Estimates from a network trained on simulations for materials that may not exist (not calculations).

At the ML-r2SCAN level, PtSrSO6 (P312, No. 149) shows an estimated least direct gap slope with log volume of -2.58 eV.
At the ML-r2SCAN level, KSbF6 (potassium hexafluoroantimonate) (Fm-3m, No. 225) shows an estimated least direct gap slope with log volume of -1.43 eV.
According to ML-r²SCAN+U, VPtAsO6 (P-31c, No. 163) has an estimated least direct gap slope with log volume of 0.14 eV.
At the ML-r2SCAN level, Gd6AlGa2CuPbS16 (P-1) shows an estimated least direct gap slope with log volume of -0.90 eV.
According to ML-r2SCAN, In6Mg2BaO12 (P-6, No. 174) has an estimated least direct gap slope with log volume of -6.05 eV.
According to ML-r²SCAN+rVV10, CrAgGeRuS5 (C2) has an estimated least direct gap slope with log volume of 0.21 eV.
At the ML-r²SCAN+rVV10 level, Hg16H14CaN2O4 (C2/c) shows an estimated least direct gap slope with log volume of 2.49 eV.
According to ML-r2SCAN, MgTh2Hf2Sr23Te16O16 (Amm2, No. 38) has an estimated least direct gap slope with log volume of 0.73 eV.
At the ML-r2SCAN level, TlCsGe2F6 (C2/c, No. 15) shows an estimated least direct gap slope with log volume of 1.37 eV.
At the ML-r2SCAN level, Rb2SeO4 (Pnma) shows an estimated least direct gap slope with log volume of -2.90 eV.
According to ML-r2SCAN, RbNa2NbO4 (P21/m) has an estimated least direct gap slope with log volume of -3.79 eV.
At the ML-r²SCAN+rVV10 level, BPSe3S (P1, No. 1) shows an estimated least direct gap slope with log volume of 1.90 eV.
At the ML-r2SCAN level, GaBaSbO5 (C2/c, No. 15) shows an estimated least direct gap slope with log volume of -8.85 eV.
According to ML-r2SCAN, WCoLa3O6Se3 (P63/m, No. 176) has an estimated least direct gap slope with log volume of 0.57 eV.
At the ML-r²SCAN+U level, Rb4FeCrO8 (Cm) shows an estimated least direct gap slope with log volume of 0.18 eV.
At the ML-r²SCAN+U level, Fe3AgO5 (Pnnm, No. 58) shows an estimated least direct gap slope with log volume of 1.07 eV.
At the ML-r²SCAN+rVV10 level, C10Li14MnN4O8 (P-1) shows an estimated least direct gap slope with log volume of 3.53 eV.
According to ML-r²SCAN+U, Ba3Sb2MoO9 (P-3m1, No. 164) has an estimated least direct gap slope with log volume of 5.10 eV.
At the ML-r2SCAN level, CrCuGeS4 (Imma, No. 74) shows an estimated least direct gap slope with log volume of -0.54 eV.
At the ML-r²SCAN+rVV10 level, Mg2CdHgSe4 (I-42m) shows an estimated least direct gap slope with log volume of -2.83 eV.
According to ML-r²SCAN+rVV10, In2SrSe4 (Cccm, No. 66) has an estimated least direct gap slope with log volume of -0.56 eV.
According to ML-r²SCAN+U+rVV10, NaOF3 (P-1, No. 2) has an estimated least direct gap slope with log volume of 0.06 eV.
At the ML-r2SCAN level, HfCu2O4 (I41/a, No. 88) shows an estimated least direct gap slope with log volume of 0.21 eV.